{"compound": "Cd₂IP₃", "space_group": "C2/c", "method": "ML-r2SCAN", "remark": "without LO-TO splitting", "highest Γ-point phonon frequency [cm^-1]": 461}
{"compound": "AlBiO₃", "space_group": "C2/c", "method": "ML-r2SCAN", "remark": "without LO-TO splitting", "highest Γ-point phonon frequency [cm^-1]": 768}
{"compound": "NaThAgAs2", "space_group": "P3m1", "method": "ML-r2SCAN", "remark": "without LO-TO splitting", "highest Γ-point phonon frequency [cm^-1]": 199}
{"compound": "Co₂Li₁₃Mg₆Ni₂O₁₈", "space_group": "Cm", "method": "ML-r2SCAN+U", "remark": "without LO-TO splitting", "highest Γ-point phonon frequency [cm^-1]": 659}
{"compound": "Ca₃I₈Na₂", "space_group": "R-3m", "method": "ML-HSE06", "remark": "without LO-TO splitting", "highest Γ-point phonon frequency [cm^-1]": 207}
{"compound": "Hf₂InO₁₂P₃", "space_group": "R-3c", "method": "ML-r2SCAN", "remark": "without LO-TO splitting", "highest Γ-point phonon frequency [cm^-1]": 1219}
{"compound": "Mg₂N₄SrY₂", "space_group": "Cm", "method": "ML-r2SCANh", "remark": "without LO-TO splitting", "highest Γ-point phonon frequency [cm^-1]": 640}
{"compound": "MgNiO₆Pt₂", "space_group": "Cmmm", "method": "ML-r2SCAN+U", "remark": "without LO-TO splitting", "highest Γ-point phonon frequency [cm^-1]": 735}
{"compound": "C₂InLiO₄", "space_group": "Pbcn", "method": "ML-r2SCAN", "remark": "without LO-TO splitting", "highest Γ-point phonon frequency [cm^-1]": 1794}
{"compound": "YScB2N4", "space_group": "R-3m", "method": "ML-r2SCAN", "remark": "without LO-TO splitting", "highest Γ-point phonon frequency [cm^-1]": 1409}
{"compound": "BGaO₃", "space_group": "Pmmn", "method": "ML-r2SCAN", "remark": "without LO-TO splitting", "highest Γ-point phonon frequency [cm^-1]": 1329}
{"compound": "H₄NiY₂", "space_group": "Pnma", "method": "ML-HSEsol", "remark": "without LO-TO splitting", "highest Γ-point phonon frequency [cm^-1]": 1504}
{"compound": "Ag₂HgSe₂SiTe₂", "space_group": "C2", "method": "ML-r2SCAN+rVV10", "remark": "without LO-TO splitting", "highest Γ-point phonon frequency [cm^-1]": 410}
{"compound": "O₈SnTi₃", "space_group": "Immm", "method": "ML-r2SCAN", "remark": "without LO-TO splitting", "highest Γ-point phonon frequency [cm^-1]": 795}
{"compound": "F₂MnO₆S₂", "space_group": "P-3", "method": "ML-r2SCAN+U", "remark": "without LO-TO splitting", "highest Γ-point phonon frequency [cm^-1]": 1243}
{"compound": "HgO", "space_group": "P6₃/mmc", "method": "ML-r2SCAN", "remark": "without LO-TO splitting", "highest Γ-point phonon frequency [cm^-1]": 532}